At the ML-r2SCAN level, NaBaScB2O6 (R-3, no. 148) shows a formation energy per atom of -3.0 eV atom⁻¹.
According to ML-r2SCAN+rVV10 with HSE06 band edges, a Cu3Au(111) contact to single-layer GaSe (remark: this method failed a lab check) has an Ec − EF at the interface of 0.8 eV.
At the ML-r2SCAN+rVV10 level, PrOI(001) (P4/nmm) on Li3TaO4(001) (C2/c) (remark: this method failed a lab check) shows an ideal work of separation (W_sep) of 0.3 J m-2.
At the ML-r2SCAN+rVV10 with HSE06 band edges level, a GaP(110) (F-43m)/HgCdTe2(100) (P-4m2) [zincblende (110)] junction shows a ΔEv (GaP relative to HgCdTe2) of -0.2 eV.
According to ML-r2SCAN, Ta5AgO13 (I-43m, no. 217) (temp. 300 K) has a lattice contribution to thermal conductivity in the isotopically pure limit of 1.9 W/(m·K).
According to ML-r2SCAN+rVV10, amorphous Si66Sr34 oxynitride with 13% N (remark: a learned potential made the glass) has a density (d) of 3.3 g/cm³.
According to ML-r2SCAN, the (As_K + K_As) defect complex in LiNaKAs (I4/m, no. 87) (charge: 0) has an energy required to interchange two atoms on nearby lattice sites of 3.2 eV.
According to ML-r2SCAN, BeCu4Dy (P-6m2, no. 187) has a rigidity modulus of 50 GPa.
According to ML-r2SCAN+rVV10, a (20-1)-oriented In2Y3Ca2RbTe8 surface (C2/m, no. 12) has an ionization potential (IP) of 4.0 eV.
At the ML-r2SCAN+U level, Cu4AlO8 (P21/c, no. 14) shows a hole eff. mass of 4 mₑ.
According to ML-HSE06, melt-quenched amorphous Sb–Te–Se (19 at.% Sb, 36 at.% Te and 45 at.% Se) (remark: a learned potential made the glass) has an estimated energy gap excluding band tails of 1.3 eV.
At the ML-HSE06 with spin–orbit coupling level, GaAs/Si on GaAs(110) (remark: this method failed a lab check) shows a ΔEc (Si relative to GaAs) of -0.4 eV.
According to ML-r2SCAN+rVV10, the (001) surface of Sc2HfSe6 (P21) has a surface formation energy of 0.2 J m-2.
According to ML-r2SCAN, Sr3Mn on amorphous Al2O3 (remark: a learned potential made the glass) has an unrelaxed work of adhesion of 2.5 J m-2.
According to ML-r2SCAN, largely disordered Pb3Ru on amorphous Al2O3 with 4.5 O/nm² between them (remark: a learned potential made the glass) has an unrelaxed work of adhesion of 1.7 J m-2.
According to ML-r2SCAN+U, cobalt metaborate (CoB2O4) (C2/c, no. 15) (remark: without LO-TO splitting) has an ω_max(Γ) of 1132 1/cm.